* AlGaN2(0001) contacted by nickel monoaluminide: ML-r2SCAN with HSE06 band edges (remark: this method failed a lab check) n-type Schottky barrier height 1.7 eV
* zinc oxide (0001) contacted by osmium dioxide: ML-r2SCAN with HSE06 band edges (remark: this method failed a lab check) n-type Schottky barrier height 1.0 eV
* F-terminated diamond(111) contacted by copper(II) sulfide: ML-r2SCAN with HSE06 band edges (remark: this method failed a lab check) n-type Schottky barrier height 1.3 eV
* silicon(110) contacted by Lu5Si3, with S segregated at the interface: ML-r2SCAN with HSE06 band edges (remark: this method failed a lab check) n-type Schottky barrier height 0.3 eV
* zinc selenide (110) contacted by Mg2La: ML-r2SCAN with HSE06 band edges (remark: this method failed a lab check) n-type Schottky barrier height 0.4 eV
* zinc oxide (0001) contacted by divanadium hydride: ML-r2SCAN with HSE06 band edges (remark: this method failed a lab check) n-type Schottky barrier height -0.3 eV
* AlGaN2(000-1) contacted by AuZn: ML-r2SCAN with HSE06 band edges (remark: this method failed a lab check) n-type Schottky barrier height 2.6 eV
* 4H-SiC(000-1) contacted by RhGa: ML-r2SCAN with HSE06 band edges (remark: this method failed a lab check) n-type Schottky barrier height 1.4 eV
* F-terminated diamond(110) contacted by titanium monosilicide: ML-r2SCAN with HSE06 band edges (remark: this method failed a lab check) n-type Schottky barrier height 0.9 eV
* zinc selenide (001) contacted by ZrRu: ML-r2SCAN with HSE06 band edges (remark: this method failed a lab check) n-type Schottky barrier height 0.8 eV
* SiGe(110) contacted by erbium monosilicide: ML-r2SCAN with HSE06 band edges (remark: this method failed a lab check; 4f levels left out) n-type Schottky barrier height 0.7 eV
* gallium nitride (000-1) contacted by ScPd3: ML-r2SCAN with HSE06 band edges (remark: this method failed a lab check) n-type Schottky barrier height 0.4 eV
* 3C-SiC(100) contacted by scandium arsenide: ML-r2SCAN with HSE06 band edges (remark: this method failed a lab check) n-type Schottky barrier height 0.4 eV
* InAlAs2(110) contacted by vanadium diboride: ML-r2SCAN with HSE06 band edges (remark: this method failed a lab check) n-type Schottky barrier height 0.4 eV
* gallium nitride (10-10) contacted by rhenium diboride: ML-r2SCAN with HSE06 band edges (remark: this method failed a lab check) n-type Schottky barrier height 0.6 eV
* 6H-SiC(000-1) contacted by erbium monosulfide: ML-r2SCAN with HSE06 band edges (remark: this method failed a lab check; 4f levels left out) n-type Schottky barrier height 2.6 eV